Output of a DFT surrogate for possibly hypothetical materials

When the (010) surface of In2Ge2O7 [P21/c] (from the bulk band edges) is calculated with ML-DFT-r2SCAN, the valence band maximum below the vacuum level is 8.02 eV.
We ran ML-DFT-HSE06 on VCu$_{2}$Te$_{2}$(0001) surface [R$\bar{3}$m, #166] (from the bulk band edges) and found that its valence band maximum below the vacuum level is 4.89 eV.
When Cu$_{2}$BiSbS$_{4}$(010) surface [Cm, #8] (from the bulk band edges) is calculated with ML-DFT-HSE06, the valence band maximum below the vacuum level is 5.56 eV.
When the (111) surface of Be2InTaO6 [Fm-3m] (from the bulk band edges) is calculated with ML-DFT-HSE06, the valence band maximum below the vacuum level is 7.50 eV.
We ran ML-DFT-HSE06 on the (010) surface of BaSc8O16 [P-1] (from the bulk band edges) and found that its valence band maximum below the vacuum level is 5.93 eV.
We ran ML-DFT-HSE06 on the (10-1) surface of BiMoO4Cl [P21/m] (from the bulk band edges) and found that its valence band maximum below the vacuum level is 8.55 eV.
We ran ML-r2SCAN+rVV10 on ordered Ca$_{3}$BiAs$_{0.5}$P$_{0.5}$(010) surface [P2$_{1}$/c, #14] (from the bulk band edges) and found that its valence band maximum below the vacuum level is 3.15 eV.
We ran ML-DFT-HSE06 on manganese(IV) sulfate(01$\bar{1}$2) surface [R3, #146] (from the bulk band edges) and found that its valence band maximum below the vacuum level is 10.24 eV.
We ran ML-r2SCAN+rVV10 on AlCsAs$_{2}$S$_{5}$(11$\bar{1}$) surface [P1, #1] (from the bulk band edges) and found that its valence band maximum below the vacuum level is 5.54 eV.
When tantalum pentafluoride(110) surface [C2/c, #15] (from the bulk band edges) is calculated with ML-DFT-HSE06, the valence band maximum below the vacuum level is 11.99 eV.
When GaCd$_{7}$P$_{16}$(11$\bar{1}$) surface [P1, #1] (from the bulk band edges) is calculated with ML-r2SCAN+rVV10, the valence band maximum below the vacuum level is 5.06 eV.
We ran ML-DFT-HSE06 on Mg$_{3}$Cs$_{4}$Cl$_{10}$(111) surface [Cmce, #64] (from the bulk band edges) and found that its valence band maximum below the vacuum level is 7.28 eV.
We ran ML-DFT-r2SCAN on Bi$_{2}$Te$_{2}$S(01$\bar{1}$4) surface [P$\bar{3}$m1, #164] (from the bulk band edges) and found that its valence band maximum below the vacuum level is 5.10 eV.
When strontium telluride(110) surface [Fm$\bar{3}$m, #225] (from the bulk band edges) is calculated with ML-DFT-HSE06, the valence band maximum below the vacuum level is 4.91 eV.
We ran ML-DFT-HSE06 on the (110) surface of Ba3BeS4 [C2/m] (from the bulk band edges) and found that its valence band maximum below the vacuum level is 4.86 eV.
When zinc nitride(11$\bar{2}$0) surface [R$\bar{3}$c, #167] (from the bulk band edges) is calculated with ML-DFT-r2SCAN, the valence band maximum below the vacuum level is 4.38 eV.
We ran ML-DFT-r2SCAN on the (10-10) surface of LaAlO3 [P63/mmc] (from the bulk band edges) and found that its valence band maximum below the vacuum level is 5.05 eV.
When the (310) surface of Mg4In4Sn2As2Se11 [C2] (from the bulk band edges) is calculated with ML-r2SCAN+rVV10, the valence band maximum below the vacuum level is 6.02 eV.
We ran ML-DFT-HSE06 on SrAl$_{2}$O$_{7}$B$_{2}$(01$\bar{1}$2) surface [R32, #155] (from the bulk band edges) and found that its valence band maximum below the vacuum level is 7.96 eV.
We ran ML-DFT-r2SCAN on MgBa$_{5}$O$_{6}$(10$\bar{1}$) surface [C2/m, #12] (from the bulk band edges) and found that its valence band maximum below the vacuum level is 3.12 eV.
We ran ML-DFT-r2SCAN on ScGeH$_{3}$CO$_{3}$(11$\bar{2}$0) surface [R$\bar{3}$, #148] (from the bulk band edges) and found that its valence band maximum below the vacuum level is 6.95 eV.
We ran ML-DFT-r2SCAN on selenium dioxide(101) surface [P4$_{1}$2$_{1}$2, #92] (from the bulk band edges) and found that its valence band maximum below the vacuum level is 7.31 eV.
We ran ML-r2SCAN+U on PdNi$_{6}$O$_{8}$(10$\bar{1}$4) surface [R3c, #161] (from the bulk band edges) and found that its valence band maximum below the vacuum level is 5.57 eV.
When TmAlO$_{3}$(10$\bar{1}$1) surface [R$\bar{3}$c, #167] (from the bulk band edges) is calculated with ML-DFT-HSE06 (remark: 4f levels left out), the valence band maximum below the vacuum level is 7.46 eV.